# Approximate values from a learned model for real and hypothetical materials (not calculations)

HgGaPS (space group R3m)
functional: ML-HSEsol
remark: without LO-TO splitting
highest phonon wavenumber at q = 0 (without LO–TO splitting): 380 1/cm

BaGa$_{2}$SnTe$_{6}$ (space group P1)
functional: ML-r2SCANh
remark: without LO-TO splitting
highest phonon wavenumber at q = 0 (without LO–TO splitting): 226 1/cm

NaFe$_{5}$O$_{8}$ (space group Pmmm)
functional: ML-r2SCAN+U
remark: without LO-TO splitting
highest phonon wavenumber at q = 0 (without LO–TO splitting): 724 1/cm

MoSeBr (space group R3m)
functional: ML-r²SCAN
remark: without LO-TO splitting
highest phonon wavenumber at q = 0 (without LO–TO splitting): 321 1/cm

NiTcBr$_{6}$ (space group P1)
functional: ML-r2SCAN+U+rVV10
remark: without LO-TO splitting
highest phonon wavenumber at q = 0 (without LO–TO splitting): 270 1/cm

Sr7La3Zn6Pd2 (space group P21)
functional: ML-r²SCAN
remark: without LO-TO splitting
highest phonon wavenumber at q = 0 (without LO–TO splitting): 170 1/cm

SrGeV2O8 (space group C2/m)
functional: ML-r²SCAN
remark: without LO-TO splitting
highest phonon wavenumber at q = 0 (without LO–TO splitting): 985 1/cm

KGa(SeO$_{4}$)$_{2}$ (space group C2/m)
functional: ML-r²SCAN
remark: without LO-TO splitting
highest phonon wavenumber at q = 0 (without LO–TO splitting): 989 1/cm

Dy$_{3}$Ta$_{2}$NbSe$_{4}$O$_{8}$ (space group C2/c)
functional: ML-r2SCANh
remark: without LO-TO splitting
highest phonon wavenumber at q = 0 (without LO–TO splitting): 878 1/cm

CrFe$_{2}$As$_{6}$ (space group P2/m)
functional: ML-r2SCAN+rVV10
remark: without LO-TO splitting
highest phonon wavenumber at q = 0 (without LO–TO splitting): 330 1/cm

ordered InSb$_{0.375}$As$_{0.25}$P$_{0.375}$ (space group P-43m)
functional: ML-r2SCAN+rVV10
remark: without LO-TO splitting
highest phonon wavenumber at q = 0 (without LO–TO splitting): 298 1/cm

ordered Si$_{0.625}$Ge$_{0.375}$ (space group P-1)
functional: ML-r2SCANh
remark: without LO-TO splitting
highest phonon wavenumber at q = 0 (without LO–TO splitting): 496 1/cm

Ag$_{2}$ZnF$_{8}$ (space group P4/mcc)
functional: ML-r²SCAN
remark: without LO-TO splitting
highest phonon wavenumber at q = 0 (without LO–TO splitting): 617 1/cm

Ba2NiN4 (space group I4/mmm)
functional: ML-r2SCAN+U
remark: without LO-TO splitting
highest phonon wavenumber at q = 0 (without LO–TO splitting): 1481 1/cm

BaZnBe$_{2}$O$_{4}$ (space group P-62c)
functional: ML-r²SCAN
remark: without LO-TO splitting
highest phonon wavenumber at q = 0 (without LO–TO splitting): 913 1/cm

LiCrP2O7 (space group P21)
functional: ML-r2SCAN+U
remark: without LO-TO splitting
highest phonon wavenumber at q = 0 (without LO–TO splitting): 1235 1/cm

Ca3TlGaO6 (space group R3m)
functional: ML-r²SCAN
remark: without LO-TO splitting
highest phonon wavenumber at q = 0 (without LO–TO splitting): 628 1/cm

Sr$_{2}$Zn$_{2}$AgF$_{10}$ (space group I4/mcm)
functional: ML-PBEsol+U
remark: without LO-TO splitting
highest phonon wavenumber at q = 0 (without LO–TO splitting): 476 1/cm

AuAlP2 (space group P42/m)
functional: ML-r2SCAN+rVV10
remark: without LO-TO splitting
highest phonon wavenumber at q = 0 (without LO–TO splitting): 484 1/cm

NiMo$_{4}$Ir$_{4}$Pt$_{7}$ (space group Pmm2)
functional: ML-r²SCAN
remark: without LO-TO splitting
highest phonon wavenumber at q = 0 (without LO–TO splitting): 239 1/cm

Mg$_{4}$TaN$_{4}$ (space group R-3m)
functional: ML-r²SCAN
remark: without LO-TO splitting
highest phonon wavenumber at q = 0 (without LO–TO splitting): 746 1/cm

LaYTiO$_{5}$ (space group P4/mmm)
functional: ML-r²SCAN
remark: without LO-TO splitting
highest phonon wavenumber at q = 0 (without LO–TO splitting): 835 1/cm

Ga$_{2}$Mn$_{4}$O$_{9}$ (space group C2/c)
functional: ML-r2SCAN+U
remark: without LO-TO splitting
highest phonon wavenumber at q = 0 (without LO–TO splitting): 700 1/cm

ZnWO$_{3}$ (space group Fddd)
functional: ML-r2SCAN+U
remark: without LO-TO splitting
highest phonon wavenumber at q = 0 (without LO–TO splitting): 780 1/cm